# Values estimated by a neural network

Crystal	Method	Remark	Estimated Tauc gap energy ET [eV]
melt-quenched amorphous Se76Ge13In11	ML-r2SCAN with HSE06's shift	a learned potential made the glass; this method failed a lab check	1.53
melt-quenched amorphous Nb2O5-WO3 (molar ratio 33.3:66.7)	ML-r2SCAN with HSE06's shift	a learned potential made the glass; this method failed a lab check	3.99
melt-quenched amorphous Zr0.82P0.13B0.05O0.78N0.84	ML-r2SCAN with HSE06's shift	a learned potential made the glass; this method failed a lab check	3.11
melt-quenched amorphous HfO2-SiO2-P2O5 (molar ratio 49.4:35.6:14.9)	ML-r2SCAN with HSE06's shift	a learned potential made the glass; this method failed a lab check	6.19